# Machine-learning estimates for materials that may not exist (not simulated directly)

Calculations on Sc3Ru3Ge2As in P-62m with ML-r2SCAN yield a mean atomic volume of 16.1 A^3/atom. With ML-r2SCAN+rVV10 shifted to the HSE06 gap, we obtain for CsSeZrN in Pnma a η_max of an ideal 0.5 μm thick solar cell (direct transitions only) of 6.8 %. With ML-r2SCAN, we obtain for Ta4ZnCo2Sb in P-6m2 a mean atomic volume of 16.3 A^3/atom. With ML-r2SCAN+U, we obtain for NaInMo2O8 in I-4 a T_ord (mean field) of 9.7 K. With ML-r2SCAN+rVV10 shifted to the HSE06 gap, we obtain for Rb2HfOTeS in #12 a νd of 11.2. Calculations on MgMnO2 in #11 with ML-r2SCAN+U yield a hole density-of-states effective mass of 6.7 m_0. With ML-r2SCAN, we obtain for SrAl2Ge2O8 in #165 a bulk modulus of 92 GPa. With ML-r2SCAN, we obtain for SrSn2Zn9 in #141 a maximum plasma energy ħω_p of 4.22 eV.